Rough figures, taken from calculations and perturbed at random.

Q: What is the approximate DFT (r2SCAN) upper limit of the migration energy for three-dimensional diffusion for W migration by the interstitial mechanism in Ga2O3 (C2/m, β-phase, charge +6) (remark: r2SCAN's barrier changed by +0.30 eV from the smaller supercell to the larger, so it may not be converged in the cell's size; The r2SCAN search in 90 sites also met a path whose top is at only about 1.7 eV)? A: about 4.23 eV.
For the interface between In0.5Al0.5As and the InP(001) substrate, the approximate hybrid DFT (HSE06) CBO (In0.5Al0.5As relative to InP) is 0.3 eV.
The entry for GaAs0.8125Sb0.1875/In0.375Ga0.625As0.3125P0.6875 on GaAs(001) records the approximate HSE06 + SOC VBO (GaAs0.8125Sb0.1875 relative to In0.375Ga0.625As0.3125P0.6875) as 0.6 eV.
We report the approximate hybrid DFT (HSE06) interface segregation energy with respect to a bulk-like site in GaN for the In0.25Ga0.75N/GaN(0001) heterostructure with an interfacial N atom replaced by S (2.85 x 10^14 cm^-2) as -0.44 eV.
In this work, the complex binding energy for C_{N}⁰ + V_{N}⁺¹ ⇌ (C_{N}–V_{N})⁺¹ (energy cost of separating the pair) for a C–vacancy defect pair (C_{N}–V_{N}) in BN (F-43m) (remark: C_N–v_N can rearrange into a lower defect; v_N can rearrange into a lower defect) at the approximate hybrid DFT (HSE06) level is 1.3 eV.
The approximate DFT (r2SCAN) data give the maximum saddle-point energy of jumps in which the solute moves for S migration by the vacancy mechanism in GeO2 (P3121, α-quartz, on O's site, paired with a vacancy of O, charge +2) as about 3.0 eV.
Modelling C on N's site next to Hf on Si's site in beta-Si3N4 (P63/m) with approximate hybrid DFT (HSE06), one finds that the (+1/0) level relative to the valence band maximum is 1.0 eV.
Note on a B–Si defect pair (B_{N}–Si_{B}) in h-BN (P63/mmc): complex binding energy for B_{N}⁻¹ + Si_{B}⁺¹ ⇌ (B_{N}–Si_{B})⁰ (energy cost of separating the pair) with approximate DFT (r2SCAN) is about 2.17 eV.
Approximate hybrid DFT (HSE06) puts the metastable (0/-1) level relative to the valence band maximum for a C–Ge defect pair (C_{Si}–Ge_{Si}) in quartz (SiO2) (P3221) at 6.59 eV.
If you need the complex binding energy for neutral pair from neutral constituents (energy cost of separating the pair) for a F–F defect pair (F_{O}–F_{O}) in wurtzite BeO, approximate hybrid DFT (HSE06) gives 2.33 eV.
Entry for a Ta–Y defect pair (Ta_{Hf}–Y_{Hf}) in polar orthorhombic HfO2 (Pca21) (remark: some electrons of Ta_Hf–Y_Hf(-3) may be the host's own; some electrons of Ta_Hf–Y_Hf(-4) may be the host's own): approximate DFT (r2SCAN) (-3/-4) level relative to the valence band maximum = 4.45 eV.
As for interstitial sodium at the interface of germanium grown on (111)-oriented silicon (1.95 x 10^14 cm^-2), the E_seg (from bulk Ge) with approximate hybrid DFT (HSE06) comes out at about -0.05 eV.
For a Ca–Mg defect pair (Ca_{Ga}–Mg_{Ga}) in β-Ga2O3, we find the approximate hybrid DFT (HSE06) (0/-1) level relative to the valence band maximum to be 0.90 eV.
Approximate hybrid DFT (HSE06) complex binding energy for neutral pair from neutral constituents (energy cost of separating the pair) for a H–O defect pair (H_{i}–O_{i}) in 4H-SiC: 1.46 eV.
